Task: estimate the ML model of a learned potential result for glassy SiMgON (31.4 at.% Si, 7.4 at.% Mg, 43.5 at.% O and 17.8 at.% N).
Answer: dens. 2.6 g/cc

Task: estimate the ML model of a learned potential result for glassy Te-Si-Ge (36 at.% Si and 17 at.% Ge, balance Te).
Answer: dens. 4.4 g/cc

Q: What does an ML model of a learned potential give for glassy SiSrON (22.2 at.% Si, 19.7 at.% Sr, 46.5 at.% O and 11.6 at.% N)?
A: The dens. is 3.6 g/cc.

Task: estimate the ML model of a learned potential result for glassy silicon yttrium aluminum oxide (Si0.8Y0.15Al0.05O1.9).
Answer: dens. 2.6 g/cc

Q: What does an ML model of a learned potential give for amorphous Si47Y43La10 oxide?
A: The dens. is 4.1 g/cc.

Q: What does an ML model of a learned potential give for glassy SrSiON (34.4 at.% Sr, 13.4 at.% Si, 34.5 at.% O and 17.8 at.% N)?
A: The dens. is 4.1 g/cc.

Q: What does an ML model of a learned potential give for amorphous As92Sr8 oxynitride with 14% N?
A: The dens. is 3.9 g/cc.

Q: What does an ML model of a learned potential give for amorphous Ga24S76?
A: The dens. is 2.6 g/cc.

Task: estimate the ML model of a learned potential result for glassy silicon lanthanum titanium oxide (Si0.54La0.4Ti0.06O1.8).
Answer: dens. 4.1 g/cc

Task: estimate the ML model of a learned potential result for amorphous La44Y41Si15 oxide.
Answer: dens. 5.3 g/cc

Q: What does an ML model of a learned potential give for amorphous Ge15Sb9As7Se28Te41?
A: The dens. is 5.0 g/cc.

Task: estimate the ML model of a learned potential result for amorphous Sb97La3 oxynitride with 33% N.
Answer: dens. 5.1 g/cc

Q: What does an ML model of a learned potential give for amorphous Sb16Ge11Si7Se66?
A: The dens. is 4.3 g/cc.

Q: What does an ML model of a learned potential give for glassy lanthanum silicon oxide (La0.62Si0.38O1.69)?
A: The dens. is 5.1 g/cc.

Q: What does an ML model of a learned potential give for glassy S-As-Ge (23 at.% As and 21 at.% Ge, balance S)?
A: The dens. is 3.0 g/cc.

Q: What does an ML model of a learned potential give for glassy Se-Te-Al-Ge (27 at.% Te, 19 at.% Al and 8 at.% Ge, balance Se)?
A: The dens. is 4.5 g/cc.

Task: estimate the ML model of a learned potential result for glassy As-Te-Se-Sb (25 at.% Te, 20 at.% Se and 17 at.% Sb, balance As).
Answer: dens. 5.2 g/cc

Task: estimate the ML model of a learned potential result for glassy Ge-Te-Sb-S (25 at.% Te, 20 at.% Sb and 9 at.% S, balance Ge).
Answer: dens. 5.2 g/cc

Task: estimate the ML model of a learned potential result for glassy germania.
Answer: dens. 3.1 g/cc

Task: estimate the ML model of a learned potential result for glassy strontium aluminum silicon oxide (Sr0.62Al0.23Si0.15O1.265).
Answer: dens. 3.9 g/cc

Q: What does an ML model of a learned potential give for glassy Se-Ge-Sb (19 at.% Ge and 10 at.% Sb, balance Se)?
A: The dens. is 4.3 g/cc.

Q: What does an ML model of a learned potential give for amorphous Se45Al32Ti23 oxide?
A: The dens. is 3.5 g/cc.

Q: What does an ML model of a learned potential give for glassy silicon strontium oxide (Si0.76Sr0.24O1.76)?
A: The dens. is 2.8 g/cc.

Q: What does an ML model of a learned potential give for glassy Se-Ge-As-Si (25 at.% Ge, 23 at.% As and 6 at.% Si, balance Se)?
A: The dens. is 4.3 g/cc.

Task: estimate the ML model of a learned potential result for glassy Si-Sr-Ti-O (cation ratio Si:Sr:Ti = 85:10:5).
Answer: dens. 2.4 g/cc

Task: estimate the ML model of a learned potential result for glassy Se-Ga-As (32 at.% Ga and 20 at.% As, balance Se).
Answer: dens. 4.5 g/cc

Q: What does an ML model of a learned potential give for glassy S-As-Sb (6 at.% As and 3 at.% Sb, balance S)?
A: The dens. is 2.2 g/cc.

Task: estimate the ML model of a learned potential result for glassy silicon zinc lanthanum oxide (Si0.6Zn0.35La0.05O1.625).
Answer: dens. 3.0 g/cc

Task: estimate the ML model of a learned potential result for glassy Al-Sc-O (cation ratio Al:Sc = 67:33).
Answer: dens. 3.3 g/cc

Task: estimate the ML model of a learned potential result for glassy Te-Ge-Se (13 at.% Ge and 13 at.% Se, balance Te).
Answer: dens. 5.3 g/cc

Task: estimate the ML model of a learned potential result for glassy AlSiYON (17.8 at.% Al, 14 at.% Si, 6.1 at.% Y, 59.1 at.% O and 3.1 at.% N).
Answer: dens. 3.1 g/cc

Q: What does an ML model of a learned potential give for glassy SiAlLaYON (19.6 at.% Si, 13.5 at.% Al, 2.7 at.% La, 2.7 at.% Y, 49.2 at.% O and 12.3 at.% N)?
A: The dens. is 3.2 g/cc.